Approximate values from a learned model (not calculations):

ML-r²SCAN+rVV10 predicts that GeTeSe glass (atomic ratio Ge:Te:Se = 17:74:9) (remark: a learned potential made the glass) has a density of 5.4 g/cm³. ML-HSE06 + spin-orbit coupling gives the MgₓZn₁₋ₓO (x = 0.3125)–GaN heterointerface, strained to AlN (0001) (remark: this method failed a lab check) a hole barrier from the first layer into the second of -0.2 eV. ML-r2SCAN predicts that RbCuV3I9 [P-1] has an estimated band gap of 0.8 eV. ML-r²SCAN+rVV10 gives CaBr₂(100) on top of KSmS₂(0001) (remark: this method failed a lab check) a work of separation of 0.1 J/m². ML-r²SCAN with HSE06 band edges gives an ErAu₂/6H-SiC(0001̄) Schottky junction (remark: this method failed a lab check; 4f levels left out) an electron barrier of 2.2 eV. ML-r2SCAN gives In₁₀CdSe₁₀S₆ [R3, No. 146] an electronic permittivity by r2SCAN of 6.6. ML-r²SCAN with HSE06 band edges gives a vanadium atom occupying a Li lattice site in Li₈PbO₆ (octalithium plumbate) [R3̄, No. 148] (Δμ at the growth limit of lowest defect ΔHf) (remark: further charges may be stable) a formation energy with Fermi level in mid gap of 3.9 eV. ML-r²SCAN+rVV10 predicts that melt-quenched amorphous As₀.₀₉Sb₀.₄₃Te₀.₄₂Se₀.₀₆ (remark: a learned potential made the glass) has a Young's modulus of 22 GPa. ML-r²SCAN with HSE06's shift predicts that Ta–Si–Sr–O glass (20.4 at.% Ta, 7.7 at.% Si, 2.8 at.% Sr and 69.1 at.% O) (remark: a learned potential made the glass; this method failed a lab check) has an estimated Tauc gap of 4.9 eV. ML-r²SCAN+rVV10 gives melt-quenched amorphous Ti₀.₈₆Nb₀.₁Pb₀.₀₄O₂.₀₁ (remark: a learned potential made the glass) a Young's modulus of 113 GPa. ML-DD-r²SCANH with spin-orbit coupling gives Al5As3S3 [Pmm2] an estimated band gap of 2.8 eV. an ML model of the study of adsorption in HSE06 (starting from r²SCAN+rVV10's structures) gives the (100) surface of BeTiO3 [P21/m] an adsorption energy of S by HSE06 of 1.6 eV. ML-RPBE gives a (101̄2)-oriented surface of InMg₂GeB₂ [P3̄m1, No. 164] an adsorption energy of H by RPBE of -0.2 eV. ML-r²SCAN+U gives a (001)-oriented surface of cesium iron oxide Cs₄Fe₂O₅ [C2/c, No. 15] (from the bulk band edges) an ionization energy of 2.8 eV. ML-r²SCAN+rVV10 gives Cd₃TlLiGe₂Te₆ [P1̄, No. 2] a static dielectric constant of 21. ML-r2SCAN gives amorphous Ga47Sb36Zn17 oxide (remark: a learned potential made the glass) a static dielectric constant of 13. ML-r2SCAN gives Sb₂ReO₅ [P3, No. 143] a formation energy of -1.4 eV per atom. ML-r²SCAN+rVV10 gives the (001) surface of KAuHfTe3 [P21/m] an ionization energy of 4.3 eV. ML-r2SCAN predicts that a RhO₂/InAlAs₂(001) Schottky junction has an interface energy of -4.6 J/m². ML-r²SCAN+rVV10 predicts that melt-quenched amorphous In₀.₇₈Zn₀.₁₆Hf₀.₀₆O₁.₄₅ (remark: a learned potential made the glass) has a Young's modulus of 109 GPa. ML-r2SCAN predicts that FeMn₃Hf₂Ca₂Sb₄ [P3̄m1, No. 164] has a bulk modulus of 64 GPa. ML-r²SCAN+rVV10 predicts that melt-quenched amorphous Hf₀.₄₅La₀.₂₇Si₀.₁₇Nb₀.₁₁O₁.₉₂ (remark: a learned potential made the glass) has a density of 6.8 g/cm³. an ML model of a dielectric-dependent hybrid + spin-orbit coupling predicts that the Ba₀.₅Sr₀.₅Ti₀.₅Ge₀.₅O₃–AgNbO₃ heterointerface, strained to SrTiO₃ (001) (remark: this method failed a lab check) has a hole barrier from the first layer into the second of -0.8 eV. ML-r²SCAN and r²SCAN+rVV10 predicts that the thallium erbium selenide TlErSe₂ [P6₃/mmc, No. 194] has a static dielectric constant of 20. ML-r2SCAN gives a (021)-oriented surface of Y-Al-Cu compound Y₃Al₃Cu [Cmcm, No. 63] an adsorption energy of N by r2SCAN of -2.4 eV. ML-r²SCAN+rVV10 with HSE06 band edges gives a Co atom occupying a Li lattice site in InLiSr₂Te₃Se [P1, No. 1] (Δμ at the growth limit of lowest defect ΔHf) (remark: further charges may be stable) a formation energy with Fermi level in mid gap of 0.7 eV. ML-r2SCAN gives HgBr₂ (mercuric bromide) [Pnma, No. 62] a formation energy of -0.6 eV per atom. an ML model of a learned potential predicts that melt-quenched amorphous aluminum silicon scandium oxynitride (Si/(Al+Si+Sc) = 0.44, Sc/(Al+Si+Sc) = 0.11, N/(N+O) = 0.29) has a density of 2.9 g/cm³. ML-RPBE gives the (112) surface of SrLa2BeO5 [I4/mcm] an adsorption energy of N by RPBE of 1.7 eV. ML-r2SCAN gives the neutral Ag vacancy in silver yttrium sulfide AgYS₂ [Pna2₁, No. 33] (Ag-rich) a formation energy of 1.1 eV. ML-r²SCAN+rVV10 predicts that LaZn(111) on top of Te(101̄0) (remark: this method failed a lab check) has a work of separation of 2.8 J/m². ML-r²SCAN+rVV10 predicts that a Sb(0001) coating on M′-fergusonite-structured YTaO₄(1̄11) (remark: this method failed a lab check) has a work of separation of 0.3 J/m².